We used a machine-learned model to estimate what the named method would give for every value below; these are not calculations or measurements. Some random noise has been added.

Question: For the F interstitial and an extra Ni atom between lattice sites on neighbouring sites in InGaAs2, what is the neutral complex binding energy in ML-estimated HSE06? Answer: 0.68 eV.
For an extra C atom between lattice sites added to a complex of one vacancy and one Be on adjoining lattice sites in germanium, the ML-estimated HSE06 interstitial detachment energy (cost of moving the added interstitial far from the cluster, all species neutral) is 4.7 eV.
For the best-site segregation energy (interface minus semiconductor interior) of a single B atom replacing Si located at the Si(110)/VN boundary (remark: an idealized interface), ML-estimated r2SCAN yields about -1.12 eV.
ML-estimated HSE06 pair stabilization energy (energy saved by combining two neutral defects into a neutral complex) for a pair of adjacent defects in SiGe (F-43m) comprising the C interstitial and Zn substituting for Ge: 1.2 eV.
ML-estimated r2SCAN predicts the relaxed work of separation (impurity left on the energetically preferred surface) for Ag(001)/polar orthorhombic hafnia-type HfO2(210) with 7.9 atoms/nm² of F between film and substrate (remark: not checked against measurements) to be 1.3 J/m².
If ML-estimated HSE06 is used for the nearest-neighbour pair of substitutional Ru on the Zn site and Bi on the Se sublattice in ZnSe, the resulting pair binding energy (neutral charge states, negative if unbound) is 2.6 eV.
For the segregation energy (minimum dopant energy over interface sites minus its energy within the semiconductor) of substitutional P at the junction of NbAl3 (D022) and Si(111) (remark: an idealized interface), ML-estimated r2SCAN yields about -1.43 eV.
For one Ni atom in place of a host Ge atom with substitutional Cd as its nearest neighbour in Ge (Fd-3m), the defect-pair binding energy (all species neutral, positive for attraction) at the ML-estimated HSE06 level of theory is about 0.5 eV.
Using ML-estimated r2SCAN, we find that the bulk-to-interface transfer energy (dopant energy at the best interface site minus that in the semiconductor) for the V/Ge(001) interface with As on the Ge sublattice (remark: an idealized interface) is -1.7 eV.
Checked the ML-estimated HSE06 complex binding energy (sum of the two neutral formation energies minus that of the neutral pair) for a single Ru atom replacing Ti and one Te atom in place of a host O atom side by side in rutile TiO2 and got 2.45 eV.
For an extra Hf atom between lattice sites next to an extra Cu atom between lattice sites in Y2O3 (Ia-3), we find the ML-estimated HSE06 defect-pair binding energy (all species neutral, positive for attraction) to be 0.6 eV.
For interstitial C paired with Te occupying one As site at nearest-neighbour distance in zinc-blende BAs, we find the ML-estimated HSE06 pairing energy (isolated neutral defects minus neutral pair, positive if bound) to be 0.96 eV.
With the ML-estimated HSE06 functional, the defect-pair binding energy for 3C-SiC containing interstitial Pd and the Sb-on-Si substitution as nearest neighbours (remark: all defects neutral) works out to 0.81 eV.
Going by ML-estimated r2SCAN+rVV10, the relaxed separation work (lower of the values for leaving the impurity on the film or on the substrate) for Au(111) deposited over S at 0.44 monolayer coverage on Ti-ended Ti2SC(0001) (211 MAX structure) (remark: this method has passed no lab check, and failed one on pairs that react) should be about 0.8 J/m2.
What does ML-estimated HSE06 give for the defect-pair binding energy (all species neutral, positive for attraction) of a defect pair in Si (Fd-3m) with Cu at an interstitial site next to a substitutional Te atom? about -0.12 eV.
Turning to the 1NN complex of the Pd interstitial with the Hf-on-Si substitution in Si (Fd-3m), the ML-estimated HSE06 association energy (energy released on pairing, with all species neutral) amounts to 1.0 eV.
ML-estimated r2SCAN+rVV10 film-substrate work of separation (including relaxation, with the impurity remaining on the surface where it is more stable) for the CuPd(110)-on-Sr-ended SrVO3(001) (cubic perovskite structure) interface carrying S at a coverage of 0.83 ML (remark: this method has passed no lab check, and failed one on pairs that react): 1.2 J/m².
In the case of a single Li atom replacing La as a nearest neighbour of B substituting for Al in LaAlO3 (R-3c), the neutral-pair binding energy (positive when the pair is more stable than its separate neutral parts) from ML-estimated HSE06 is 0.8 eV.
